Machine-learning estimates, not calculations

Crystal; Space group; System; Theory; Result
polar orthorhombic hafnium dioxide; Pca2_1, #29; Sc atom occupying a Hf lattice site complexed with a Si atom occupying a Hf lattice site; ML-estimated HSE06; binding energy (positive if they attract) (Sc_Hf(-1) + Si_Hf(-1) → Sc_Hf–Si_Hf(-2)) 0.06 eV
SiC; P63mc; S migration by the interstitial mechanism, 4H, charge -2; estimated r2SCAN; migration barrier 1.55 eV